Approximate values: calculated results with some random noise added.

We report the approximate HSE impurity energy at the interface relative to the Ge interior for Se in place of Ge or Si at the interface of Ge on Si(001) (1.69×10¹⁴ per cm²) as about -0.13 eV.
Entry for lead occupying Ge or Si lattice sites at the interface of germanium on (111)-oriented silicon (1.95×10¹⁴ cm⁻²): approximate r²SCAN impurity energy at the interface relative to the Ge interior = about -0.07 eV.
If approximate HSE is used for magnesium replacing germanium or silicon at the interface of Si0.5Ge0.5 grown on (001)-oriented germanium (1.55×10¹⁴ cm⁻²) (remark: the alloy is an ordered stand-in), the resulting interfacial segregation energy relative to bulk Si0.5Ge0.5 is -0.38 eV.
For a system consisting of Si0.5Ge0.5 on (110) Si with Al substitution for either Ge or Si at the interface (0.6×10¹⁴ cm⁻²) (remark: the alloy is an ordered stand-in), the approximate r²SCAN impurity energy at the interface relative to the Si interior is -0.23 eV.
Estimated interfacial segregation energy relative to bulk Si0.75Ge0.25 for Zn_Ge or Zn_Si at the interface between Si and the Si0.75Ge0.25(001) substrate (1.66×10¹⁴ cm⁻²) (remark: the alloy is an ordered stand-in) (approximate HSE): about -0.10 eV.
System: an interstitial lithium impurity at the film-substrate interface of Si0.5Ge0.5 on Si(110) (1.19×10¹⁴ cm⁻²) (remark: the alloy is an ordered stand-in); functional: approximate r²SCAN; interfacial segregation energy relative to bulk Si0.5Ge0.5: about 0.06 eV.
For Zn in place of Ge or Si at the interface of Si0.5Ge0.5 on Si(111) (1.95×10¹⁴ per cm²) (remark: the alloy is an ordered stand-in), the interfacial segregation energy relative to bulk Si0.5Ge0.5 expected from approximate HSE is 0.08 eV.
